Estimated by a model fitted to DFT

Ba2Nb5O9(001) on a Pb2ZrTiO6(110) [perovskite (100)] substrate by surrogate r2SCAN+rVV10 (remark: this method failed a lab check: work of separation) → ideal work of separation (W_sep) 2.84 J m⁻²
Au(111)–ZrSi(111) interface by surrogate r2SCAN+rVV10 (remark: this method has passed no lab check, and failed one on pairs that react) → separation work 2.77 J m⁻²
Mo3Si(100) on a monoclinic BiVO4(010) substrate by surrogate r2SCAN+rVV10 (remark: this method failed a lab check: work of separation) → ideal work of separation (W_sep) 1.92 J m⁻²
V6Si5(110) on a SiO2(101) (I-42d) substrate by surrogate r2SCAN+rVV10 (remark: this method failed a lab check: work of separation) → ideal work of separation (W_sep) 2.46 J m⁻²
Pt6Si5(001) on a MgB2(0001) substrate by surrogate r2SCAN+rVV10 → ideal work of separation (W_sep) 3.68 J m⁻²
Zr5Al3C(10-10) on a Mo5Si3(110) substrate by surrogate r2SCAN+rVV10 → ideal work of separation (W_sep) 3.52 J m⁻²
Fm-3m ThN(100) on Cmcm ZrSi2(010) by surrogate r2SCAN+rVV10 → ideal work of separation (W_sep) 3.78 J m⁻²
NbSb2(001) on a TlInSe2(100) substrate by surrogate r2SCAN+rVV10 (remark: this method failed a lab check: work of separation) → ideal work of separation (W_sep) 1.26 J m⁻²
FeAl6(100) on a ScPtSb(110) substrate by surrogate r2SCAN+rVV10 (remark: this method failed a lab check: work of separation) → ideal work of separation (W_sep) 2.25 J m⁻²
CaSb2O6(10-11) on a TiCoSb(110) substrate by surrogate r2SCAN+rVV10 → ideal work of separation (W_sep) 2.08 J m⁻²
Cu(111) on NiSi(111) (MnP structure) by surrogate r2SCAN+rVV10 (remark: this method has passed no lab check, and failed one on pairs that react) → separation work 2.99 J m⁻²
K(110)–YPO4(100) interface by surrogate r2SCAN+rVV10 (remark: this method failed a lab check: a work of adhesion's change between two substrates) → separation work 0.6 J m⁻²
Cmcm V2B3(010) on P4/nmm TaMoN(001) by surrogate r2SCAN+rVV10 → ideal work of separation (W_sep) 5 J m⁻²
Ag3PSe4(010) on a CsN3(100) substrate by surrogate r2SCAN+rVV10 → ideal work of separation (W_sep) 0.35 J m⁻²
MnS(100) on a CaHCl(001) substrate by surrogate r2SCAN+rVV10 → ideal work of separation (W_sep) 0.62 J m⁻²
PdS(110) on a RuSi(110) substrate by surrogate r2SCAN+rVV10 → ideal work of separation (W_sep) 2.11 J m⁻²
CaF2(111) on an AgTcO4(101) substrate by surrogate r2SCAN+rVV10 → ideal work of separation (W_sep) 0.51 J m⁻²
PtSn2(110) on a CuAu(001) substrate by surrogate r2SCAN+rVV10 → ideal work of separation (W_sep) 2.31 J m⁻²
Bi(0001) on Al-ended Ti2AlC(0001) (211 MAX structure) by surrogate r2SCAN+rVV10 (remark: this method has passed no lab check, and failed one on pairs that react) → separation work 0.75 J m⁻²
LuNiSb(110) on a KNdS2(10-14) substrate by surrogate r2SCAN+rVV10 → ideal work of separation (W_sep) 0.86 J m⁻²
TmIn3(100) on a TbTe(100) substrate by surrogate r2SCAN+rVV10 → ideal work of separation (W_sep) 1.48 J m⁻²
Ti2AlC(0001) on a Sm(0001) substrate by surrogate r2SCAN+rVV10 → ideal work of separation (W_sep) 2.92 J m⁻²
PtGe2(010) on a PaAs(100) substrate by surrogate r2SCAN+rVV10 → ideal work of separation (W_sep) 1.92 J m⁻²
Fd-3m ScNi2(110) on P4/mmm MnPd(110) by surrogate r2SCAN+rVV10 → ideal work of separation (W_sep) 3.65 J m⁻²
Nb(110) on ZrN(110) (rock salt structure) by surrogate r2SCAN+rVV10 (remark: this method has passed no lab check, and failed one on pairs that react) → separation work 3.83 J m⁻²
NdPt2(111) on a Cu(111) substrate by surrogate r2SCAN+rVV10 → ideal work of separation (W_sep) 2.89 J m⁻²
Cr5B3(101) on a NiAs(10-11) substrate by surrogate r2SCAN+rVV10 → ideal work of separation (W_sep) 3.8 J m⁻²
TiIr3(100) on a ZrAl3(001) substrate by surrogate r2SCAN+rVV10 → ideal work of separation (W_sep) 6.91 J m⁻²
TiSe(10-10) on a V3Si(100) substrate by surrogate r2SCAN+rVV10 → ideal work of separation (W_sep) 2.69 J m⁻²
Ta2N(0001) on a TiIr3(111) substrate by surrogate r2SCAN+rVV10 → ideal work of separation (W_sep) 6.17 J m⁻²
P63/mmc AlTi4N3(0001) on P21212 Pd7Se4(010) by surrogate r2SCAN+rVV10 → ideal work of separation (W_sep) 4.18 J m⁻²
Im-3m W(100) on Fd-3m YIr2(111) by surrogate r2SCAN+rVV10 → ideal work of separation (W_sep) 4.61 J m⁻²